Estimates, from a fitted model

compound | ML-estimated E_g [eV]
Li17Ga3SnSe15: 2.6
Cd1 Hf1 Se3 (Pnma): 1.4
Al4 Bi2 Te9: 0.8
Ba1 Cr1 Sb1 Te1 (R3m): 0.33
GaN0.9997O0.0003: 3.4
K3 La1 O8 Ta2: 4.7
PdSe0.9S1.1: 0.64
Ga8Si2Pb3Se12S7: 2.2
Be1 P2 S6 V2: 1.0
Mg0.97Mn1.98S0.53O3.47: 3.4
Cl1 O8 Pr4 V1: 2.9
Ge1 La1 Rb1 S4 (P2_1): 3.4
AgIn3Se0.15S4.85: 1.8
Lu1 O12 Y7: 5.6
Ge1 K1 Te4 Y1: 1.1
Ba2 Gd1 In1 S5: 2.9
Ba1.83Sr0.05Ta15O32: 0.27
Gd4 K2 Na4 Te9: 1.8
Sr0.95Ba0.05AgSb: 0.76
Dy4 S4 Se3: 1.6
Te2P2S9: 2.1
In2 Na1 Se10 Sm1 Sr5: 2.4
Cu1 Ho1 O1: 1.1
NaMo2P2.94As0.06O12: 2.1
GaB3S6: 3.0
In1 Lu1 O6 Zn3: 3.2
Gd4TiSe4S0.16O3.84: 0.34
Mn0.005Cd3.88Hg0.12GeS6: 2.5
Ag2Nd0.4Tb3.6O7: 3.2
Cd0.52Ni0.28In2.1Ag0.1Te4: 0.69
H2Ti0.2Zr0.8TeO6: 3.7
FeCuCl4: 1.8